# Output of a DFT surrogate for materials that may not exist (not calculations)

Calculations on Hf₃La₂AcAs₃O₁₈ (space group Fmm2) with ML-r²SCAN yield a modulus of rigidity (G) of 65 GPa. With ML-r2SCAN+U, we obtain for Mn7RuO16 (space group Cmmm) a modulus of rigidity (G) of 122 GPa. With ML-r2SCAN+U, we obtain for NaCrC₂O₆ (space group R3̄) a modulus of rigidity (G) of 44 GPa. With ML-r²SCAN, we obtain for ZnNa₄N₂ (space group R3̄m) a modulus of rigidity (G) of 19 GPa. Calculations on CaSeF (space group C2/m) with ML-r2SCAN+rVV10 yield a modulus of rigidity (G) of 28 GPa. With ML-r²SCAN, we obtain for AlNi₄Y₂Si₃ (space group P4̄m2) a modulus of rigidity (G) of 69 GPa. With ML-r2SCAN+U, we obtain for Co₄Pr₂Ca₂O₁₁ (space group P2/m) a modulus of rigidity (G) of 84 GPa. Calculations on SnTiS₃ (space group Pnma) with ML-r²SCAN yield a modulus of rigidity (G) of 19 GPa.